# A fitted model's guesses for real and hypothetical materials

Al0.9375Ga0.0625As0.375Sb0.625/In0.75Al0.25As heterojunction (substrate: InP(001)) / ML-HSE06 with spin–orbit coupling (remark: this method failed a lab check) / conduction band offset ΔEc (positive if lower in Al0.9375Ga0.0625As0.375Sb0.625) -0.8 eV
In0.3125Al0.6875As/In0.625Al0.375As heterojunction (substrate: In0.3125Ga0.6875As(001)) / ML-HSE06 with spin–orbit coupling (remark: this method failed a lab check) / conduction band offset ΔEc (positive if lower in In0.3125Al0.6875As) -0.5 eV
Mg0.25Zn0.75O/In0.3125Al0.6875N on Al0.75Ga0.25N(0001) / ML-HSE06 with spin–orbit coupling (remark: this method failed a lab check) / conduction band offset ΔEc (positive if lower in Mg0.25Zn0.75O) -0.2 eV
Al0.75Ga0.25As0.5625Sb0.4375/In0.625Al0.375As0.75P0.25 on InAs(001) / ML-HSE06 with spin–orbit coupling (remark: this method failed a lab check) / conduction band offset ΔEc (positive if lower in Al0.75Ga0.25As0.5625Sb0.4375) -0.5 eV
Zn0.8125Mg0.1875Se/MgS0.4375Se0.5625 on GaAs(001) / ML-HSE06 with spin–orbit coupling (remark: this method failed a lab check) / conduction band offset ΔEc (positive if lower in Zn0.8125Mg0.1875Se) 0.4 eV
In0.25Ga0.75N/In0.1875Al0.6875Ga0.125N heterojunction (substrate: In0.1875Ga0.8125N(0001)) / ML-HSE06 with spin–orbit coupling (remark: this method failed a lab check) / conduction band offset ΔEc (positive if lower in In0.25Ga0.75N) 0.9 eV
Hg0.4375Mg0.5625S0.375Se0.625/Hg0.0625Cd0.375Mg0.5625S0.875Te0.125 on Hg0.375Cd0.625S(001) / ML-HSE06 with spin–orbit coupling (remark: this method failed a lab check) / conduction band offset ΔEc (positive if lower in Hg0.4375Mg0.5625S0.375Se0.625) 0.6 eV
In0.4375Ga0.5625As/InP on AlP(001) / ML-HSE06 with spin–orbit coupling (remark: this method failed a lab check) / conduction band offset ΔEc (positive if lower in In0.4375Ga0.5625As) 0.0 eV
In0.25Ga0.75As/In0.5625Al0.1875Ga0.25P on Si0.59375Ge0.40625(001) / ML-HSE06 with spin–orbit coupling (remark: this method failed a lab check) / conduction band offset ΔEc (positive if lower in In0.25Ga0.75As) 0.4 eV
In0.1875Al0.8125As0.125P0.875/In0.0625Al0.3125Ga0.625As0.125Sb0.875 heterojunction (substrate: InP(001)) / ML-HSE06 with spin–orbit coupling (remark: this method failed a lab check) / conduction band offset ΔEc (positive if lower in In0.1875Al0.8125As0.125P0.875) 0.5 eV
In0.3125Ga0.6875As0.375Sb0.625/In0.5625Al0.4375As0.5P0.1875Sb0.3125 on CdTe(001) / ML-HSE06 with spin–orbit coupling (remark: this method failed a lab check) / conduction band offset ΔEc (positive if lower in In0.3125Ga0.6875As0.375Sb0.625) 0.3 eV
In0.125Al0.6875Ga0.1875N/In0.1875Al0.8125N heterojunction (substrate: GaN(0001)) / ML-HSE06 with spin–orbit coupling (remark: this method failed a lab check) / conduction band offset ΔEc (positive if lower in In0.125Al0.6875Ga0.1875N) -0.1 eV
In0.375Ga0.625N/In0.25Al0.75N on In0.375Al0.625N(10−10) / ML-HSE06 with spin–orbit coupling (remark: this method failed a lab check) / conduction band offset ΔEc (positive if lower in In0.375Ga0.625N) 0.9 eV
Cd0.3125Mg0.6875Se/Hg0.5625Zn0.25Mg0.1875S on Zn0.25Cd0.75Se(001) / ML-HSE06 with spin–orbit coupling (remark: this method failed a lab check) / conduction band offset ΔEc (positive if lower in Cd0.3125Mg0.6875Se) -1.1 eV
MgS0.1875Se0.8125/InP on InP(001) / ML-HSE06 with spin–orbit coupling (remark: this method failed a lab check) / conduction band offset ΔEc (positive if lower in MgS0.1875Se0.8125) -0.8 eV
AlP/Hg0.0625Cd0.9375S on Al0.5Ga0.5P(001) / ML-HSE06 with spin–orbit coupling (remark: this method failed a lab check) / conduction band offset ΔEc (positive if lower in AlP) -0.6 eV
InAs0.4375P0.5625/In0.25Al0.75As0.8125Sb0.1875 heterojunction (substrate: In0.5Al0.5As(001)) / ML-HSE06 with spin–orbit coupling (remark: this method failed a lab check) / conduction band offset ΔEc (positive if lower in InAs0.4375P0.5625) 0.8 eV
Al0.125Ga0.875As0.4375Sb0.5625/Al0.125Ga0.875Sb on GaSb(110) / ML-HSE06 with spin–orbit coupling (remark: this method failed a lab check) / conduction band offset ΔEc (positive if lower in Al0.125Ga0.875As0.4375Sb0.5625) 0.6 eV
AlAs0.6875Sb0.3125/In0.375Ga0.625As0.25P0.75 heterojunction (substrate: GaAs(001)) / ML-HSE06 with spin–orbit coupling (remark: this method failed a lab check) / conduction band offset ΔEc (positive if lower in AlAs0.6875Sb0.3125) 0.0 eV
Si0.03125Ge0.96875/Al0.25Ga0.75P on In0.125Ga0.875As(110) / ML-HSE06 with spin–orbit coupling (remark: this method failed a lab check) / conduction band offset ΔEc (positive if lower in Si0.03125Ge0.96875) 0.2 eV
In0.625Ga0.375As/Al0.5625Ga0.4375As0.375P0.625 on GaAs(110) / ML-HSE06 with spin–orbit coupling (remark: this method failed a lab check) / conduction band offset ΔEc (positive if lower in In0.625Ga0.375As) 0.6 eV
Al0.125Ga0.875As/Ge on GaAs(001) / ML-HSE06 with spin–orbit coupling (remark: this method failed a lab check) / conduction band offset ΔEc (positive if lower in Al0.125Ga0.875As) -0.1 eV
In0.75Ga0.25As0.8125Sb0.1875/ZnTe heterojunction (substrate: ZnTe(001)) / ML-HSE06 with spin–orbit coupling (remark: this method failed a lab check) / conduction band offset ΔEc (positive if lower in In0.75Ga0.25As0.8125Sb0.1875) 1.5 eV
AlAs0.75P0.25/Zn0.75Cd0.25S0.5Te0.5 heterojunction (substrate: InP(001)) / ML-HSE06 with spin–orbit coupling (remark: this method failed a lab check) / conduction band offset ΔEc (positive if lower in AlAs0.75P0.25) 0.1 eV